Rough figures, taken from calculations and perturbed at random

HfO2, interstitially diffusing Cu with charge +1, monoclinic / approximate r2SCAN / migration energy (within the (1 0 0) plane): 2.33 eV